# Predictions of a model fitted to DFT for known or invented materials (not calculations)

With ML-r²SCAN+rVV10, we obtain for monoclinic potassium cadmium telluride (K₂Cd₂Te₃) (space group C2/c, monoclinic) (at 300 K) a κ_lat without phonon-isotope scattering of 0.50 W/m-K.